Estimated by a model fitted to DFT

Q: What does ML-predicted HSE give for a complex of an As substitutional on N and a Na substitutional on Al in wurtzite AlN?
A: The binding energy of the complex for As<sub>N</sub><sup>•</sup> + Na<sub>Al</sub><sup>×</sup> ⇌ (As<sub>N</sub>-Na<sub>Al</sub>)<sup>•</sup> (positive if bound) is 2.96 eV.

Task: estimate the ML-predicted HSE result for a complex of the Al vacancy and K in an interstitial position in corundum (Al<sub>2</sub>O<sub>3</sub>).
Answer: binding energy of the complex for V<sub>Al</sub>′′ + K<sub>i</sub><sup>•</sup> ⇌ (V<sub>Al</sub>-K<sub>i</sub>)′ (positive if bound) 2.63 eV

Q: What does estimated HSE give for a complex of a Ca substitutional on Hf and a P substitutional on Hf in monoclinic HfO<sub>2</sub> [P2<sub>1</sub>/c]?
A: The binding energy of the complex for Ca<sub>Hf</sub>′′ + P<sub>Hf</sub>′′′ ⇌ (Ca<sub>Hf</sub>-P<sub>Hf</sub>)′′′′′ (positive if bound) is -0.79 eV.

Task: estimate the ML-predicted HSE result for a complex of a C substitutional on Si and a Cd substitutional on Si in β-Si<sub>3</sub>N<sub>4</sub> [P6<sub>3</sub>/m].
Answer: binding energy of the complex for C<sub>Si</sub>′′ + Cd<sub>Si</sub>′′ ⇌ (C<sub>Si</sub>-Cd<sub>Si</sub>)′′′′ (positive if bound) -0.87 eV

Q: What does ML-estimated HSE give for C on O's site next to In on Zr's site in HfZrO4 [Pc] (an ordered alloy)?
A: The binding energy of the complex for C<sub>O</sub><sup>••••••</sup> + In<sub>Zr</sub>′ ⇌ (C<sub>O</sub>-In<sub>Zr</sub>)<sup>•••••</sup> (positive if bound) is 1.61 eV.

Q: What does ML-predicted HSE give for P on B's site next to interstitial Cu in cubic BAs [F-43m]?
A: The binding energy of the complex for neutral pair from neutral constituents (positive if bound) is 0.94 eV.

Task: estimate the ML-estimated HSE result for a complex of a Be substitutional on Zr and a W substitutional on Zr in monoclinic ZrO<sub>2</sub> [P2<sub>1</sub>/c].
Answer: binding energy of the complex for Fermi level at the host's own trapped hole's level (positive if bound) 0.05 eV

Task: estimate the ML-predicted HSE result for Cl on O's site next to F on O's site in cubic Y2O3 [Ia-3].
Answer: binding energy of the complex for neutral pair from neutral constituents (positive if bound) 0.62 eV

Q: What does surrogate HSE give for a complex of an Ag substitutional on Ga and a Zr substitutional on Ga in hexagonal GaN?
A: The binding energy of the complex for Fermi level in the middle of the gap (positive if bound) is 1.07 eV.

Task: estimate the surrogate HSE result for a complex of a Na substitutional on Zn and a Te substitutional on O in B4 ZnO.
Answer: binding energy of the complex for Na<sub>Zn</sub>′ + Te<sub>O</sub><sup>••</sup> ⇌ (Na<sub>Zn</sub>-Te<sub>O</sub>)<sup>•</sup> (positive if bound) 1.72 eV

Task: estimate the surrogate HSE result for As on Ga's site next to S on O's site in beta-Ga2O3 [C2/m].
Answer: binding energy of the complex for neutral pair from neutral constituents (positive if bound) 0.28 eV

Task: estimate the ML-predicted HSE result for a complex of a Ca substitutional on Ga and a Hf substitutional on Ga in zinc-blende GaAs [F-43m].
Answer: binding energy of the complex for neutral pair from neutral constituents (positive if bound) 1.66 eV